## crystalline V3TiN4 on a-HfO2, with 7 O/nm² at the interface
ML-r2SCAN results
remark: a learned potential made the glass; this method failed a lab check
effective work function: 5.44 eV

## crystalline Sn3Cu on a-ZrO2, with 4.5 O/nm² at the interface
ML-r2SCAN results
remark: a learned potential made the glass; this method failed a lab check
effective work function: 4.69 eV